Surrogate-model predictions

film of Ti2InN(10-10) [P63/mmc] on LaSn3(100) [Pm-3m] by ML-estimated r2SCAN+rVV10 -> work of separation 1.46 J/m^2
film of SiC2N4(110) [Pn-3m] on Ca3BiN(110) [Pm-3m] by ML-estimated r2SCAN+rVV10 -> work of separation 1.12 J/m^2
film of Pt2Si(101) [I4/mmm] on Pa(101) [I4/mmm] by ML-estimated r2SCAN+rVV10 -> work of separation 4.14 J/m^2
Pbcn Rh2O3(100) on R-3c Cr2O3(01-12) by ML-estimated r2SCAN+rVV10 -> work of separation 3.62 J/m^2